{"formula": "tetragonal InPd3Sr2As4", "sg": "P-4m2", "xc": "ML-DFT (r2SCAN)", "Drude plasma energy ħΩ_p [eV]": 3.27}
{"formula": "Y4NiS3", "sg": "Pm-3m", "xc": "ML-DFT (r2SCAN)", "Drude plasma energy ħΩ_p [eV]": 3.10}
{"formula": "Hf2ZrMn3Ni2Pt4", "sg": "P1", "xc": "ML-DFT (r2SCAN)", "Drude plasma energy ħΩ_p [eV]": 2.76}
{"formula": "monoclinic SnZnBa2", "sg": "P21/m", "xc": "ML-DFT (r2SCAN)", "Drude plasma energy ħΩ_p [eV]": 0.69}
{"formula": "orthorhombic Sn6NiHo2", "sg": "Cmmm", "xc": "ML-DFT (r2SCAN)", "Drude plasma energy ħΩ_p [eV]": 4.53}
{"formula": "hexagonal Sc8C3As2", "sg": "P6/mmm", "xc": "ML-DFT (r2SCAN)", "Drude plasma energy ħΩ_p [eV]": 1.85}
{"formula": "monoclinic PdNb3Si4", "sg": "Pm", "xc": "ML-DFT (r2SCAN)", "ħω_p (r²SCAN) [eV]": 2.72}
{"formula": "tetragonal NiCoSrSi2", "sg": "I-4m2", "xc": "ML-DFT (r2SCAN)", "Drude plasma energy ħΩ_p [eV]": 3.93}
{"formula": "orthorhombic BeMo", "sg": "Cmcm", "xc": "ML-DFT (r2SCAN)", "Drude plasma energy ħΩ_p [eV]": 2.98}
{"formula": "tetragonal Ga15Y9Ba6Si5", "sg": "P-4m2", "xc": "ML-DFT (r2SCAN)", "Drude plasma energy ħΩ_p [eV]": 1.94}
{"formula": "rhombohedral Y8Si3SeS4", "sg": "R-3m", "xc": "ML-DFT (r2SCAN)", "Drude plasma energy ħΩ_p [eV]": 3.58}
{"formula": "trigonal Cs3Ca4SiSn6Ge13", "sg": "P-3m1", "xc": "ML-DFT (r2SCAN)", "Drude plasma energy ħΩ_p [eV]": 1.80}
{"formula": "Lu6Zr2SnMo2O7", "sg": "Cmm2", "xc": "ML-DFT (r2SCAN)", "Drude plasma energy ħΩ_p [eV]": 2.33}
{"formula": "Dy7MgAl7Ga8Co2", "sg": "P-421m", "xc": "ML-DFT (r2SCAN)", "ħω_p (r²SCAN) [eV]": 2.30}
{"formula": "orthorhombic Pt5Fe4", "sg": "Fmmm", "xc": "ML-DFT (r2SCAN)", "Drude plasma energy ħΩ_p [eV]": 5.23}
{"formula": "hexagonal Ir6WY", "sg": "P-6m2", "xc": "ML-DFT (r2SCAN)", "Drude plasma energy ħΩ_p [eV]": 4.42}
{"formula": "monoclinic V4BTe4", "sg": "C2/m", "xc": "ML-DFT (r2SCAN)", "Drude plasma energy ħΩ_p [eV]": 1.33}
{"formula": "rhombohedral Ga3Sr4", "sg": "R-3", "xc": "ML-DFT (r2SCAN)", "Drude plasma energy ħΩ_p [eV]": 1.90}
{"formula": "orthorhombic LiNi3P4Pd", "sg": "Pmm2", "xc": "ML-DFT (r2SCAN)", "Drude plasma energy ħΩ_p [eV]": 3.99}
{"formula": "monoclinic Pt4Pd3Mo2", "sg": "C2/m", "xc": "ML-DFT (r2SCAN)", "Drude plasma energy ħΩ_p [eV]": 3.51}
{"formula": "monoclinic Pd4Cu5Ga5Zr4La4", "sg": "P2/m", "xc": "ML-DFT (r2SCAN)", "Drude plasma energy ħΩ_p [eV]": 2.50}
{"formula": "tetragonal Mn4V5Ca", "sg": "P4/mmm", "xc": "ML-DFT (r2SCAN)", "Drude plasma energy ħΩ_p [eV]": 2.99}
{"formula": "orthorhombic YMg5S6", "sg": "Amm2", "xc": "ML-DFT (r2SCAN)", "Drude plasma energy ħΩ_p [eV]": 2.05}
{"formula": "hexagonal GaCu3Ca2", "sg": "P63/mmc", "xc": "ML-DFT (r2SCAN)", "Drude plasma energy ħΩ_p [eV]": 3.82}
{"formula": "hexagonal Ga6Pd4La", "sg": "P-6m2", "xc": "ML-DFT (r2SCAN)", "Drude plasma energy ħΩ_p [eV]": 4.95}
{"formula": "tetragonal Al4Nb2Ca", "sg": "I4/mmm", "xc": "ML-DFT (r2SCAN)", "Drude plasma energy ħΩ_p [eV]": 3.81}
{"formula": "orthorhombic AuSr", "sg": "Cmcm", "xc": "ML-DFT (r2SCAN)", "Drude plasma energy ħΩ_p [eV]": 4.45}
{"formula": "orthorhombic Ti4LaSr3O12", "sg": "Amm2", "xc": "ML-r2SCAN+U", "Drude plasma energy ħΩ_p [eV]": 2.20}
{"formula": "CrCo2SnN", "sg": "P4/mmm", "xc": "ML-DFT (r2SCAN)", "Drude plasma energy ħΩ_p [eV]": 3.17}
{"formula": "orthorhombic Ba6P3O", "sg": "Cmc21", "xc": "ML-DFT (r2SCAN)", "Drude plasma energy ħΩ_p [eV]": 0.90}
{"formula": "orthorhombic Pt3NiMo2", "sg": "Pmmm", "xc": "ML-DFT (r2SCAN)", "Drude plasma energy ħΩ_p [eV]": 5.11}
{"formula": "Ni2SnSe3", "sg": "P-3m1", "xc": "ML-DFT (r2SCAN)", "Drude plasma energy ħΩ_p [eV]": 2.80}